Output of a DFT surrogate for real and hypothetical materials (not calculations):

Calculations on TlCuZr2Se2S2 (Pm) with ML-r2SCAN yield a lowest energy among non-FM spin configurations, referenced to FM of -3 meV per magnetic atom.
Calculations on CeTi₂BiN (P4/mmm, no. 123) with ML-r2SCAN yield a bulk modulus −V(∂P/∂V) of 101 GPa.
Calculations on K₅CuO₂Se (P4/mmm, no. 123) with ML-r2SCAN with spin–orbit coupling yield a spin-splitting parameter α of the valence band of 0.0000 eV Å.
With ML-r2SCAN, we obtain for ErMn₃B (P4mm, no. 99) an Im ε_inter at ħω = 1 eV of 34.2.
Calculations on LaMg₃In₂ (C2/m, no. 12) with ML-r2SCAN yield a plasmonic figure of merit −ε′/ε″ at 633 nm of 0.20.
With ML-r2SCAN, we obtain for Pd₁₂Cu₆Mg (R-3, no. 148) a maximum Drude plasma frequency of 3.83 eV.
Calculations on NbTe (niobium monotelluride) (P4/nmm, no. 129) with ML-r2SCAN+rVV10 yield a density of states at the Fermi level of 0.585 per eV per atom.
With ML-r2SCAN shifted to the HSE06 gap, we obtain for Rb₃Ho₂NpTaO₁₀ (Imma, no. 74) a photon energy hν at the 1 per micron onset of direct absorption of 4.65 eV.
With ML-r2SCAN, we obtain for Cs₂TlAsF₆ (Fm-3m, no. 225) a stiffness matrix element C11 of 66 GPa.
Calculations on LaMgPd (Pnma, no. 62) with ML-r2SCAN yield a ρ0 × λ of 19.5 ×10⁻¹⁶ Ω m².
Calculations on RuRh₄In₃ (P4/mmm, no. 123) with ML-r2SCAN yield a spin polarization at the Fermi level of -8 %.
Calculations on Ba4LaMg2Sc7Cu4 (C2/m) with ML-r2SCAN yield an Im ε_inter at ħω = 1 eV of 33.1.
Calculations on TlSrUBr₆ (P-31c, no. 163) with ML-r2SCAN+U yield a bulk modulus −V(∂P/∂V) of 16 GPa.
With ML-r2SCAN shifted to the HSE06 gap, we obtain for Ga₂Te₂S₂O₁₃ (P-1, no. 2) a direct absorption coefficient at 589 nm of 0.0 per μm.
With ML-r2SCAN+U, we obtain for BaFe₂Ti₃(PO₄)₆ (P1, no. 1) a band gap pressure coefficient of -12 meV/GPa.
Calculations on Y₃Si₅ (Cmcm, no. 63) with ML-r2SCAN yield an Im ε_inter at ħω = 5 eV of 9.5.
With ML-r2SCAN shifted to the HSE06 gap, we obtain for Li₂Tl₂ZrS₄ (C2/m, no. 12) a photovoltaic efficiency limit of a 0.5 μm film from direct optical transitions of 17.0 %.
Calculations on Pr₄O₄S₃ (Amm2, no. 38) with ML-r2SCAN shifted to the HSE06 gap yield a long-wavelength Δn of 0.35.
With ML-r2SCAN, we obtain for NiPd₆Ga (P4/mmm, no. 123) a magnitude of the spin polarization at the Fermi level of 20.6 %.
With ML-r2SCAN+U, we obtain for NiVO(AsO₄)₂ (C2/m, no. 12) an estimated smallest valence-to-conduction band separation at the same k-point of 0.92 eV.
Calculations on SrLa₂O₄ (Pnma, no. 62) with ML-r2SCAN yield an estimated derivative of the smallest direct gap with respect to ln V of 2.21 eV.
With ML-r2SCAN, we obtain for MgSnTeO₆ (P312, no. 149) (for T = 300 K) a cutoff frequency for 50% of the phonon heat transport of 77.6 1/cm.
With ML-r2SCAN, we obtain for Ga₄N₃S (R-3m, no. 166) a universal anisotropy index A^U of 1.62.
With ML-r2SCAN, we obtain for Hf₄CuSe₅ (C2/m, no. 12) an estimated band gap including spin-orbit coupling of 0.00 eV.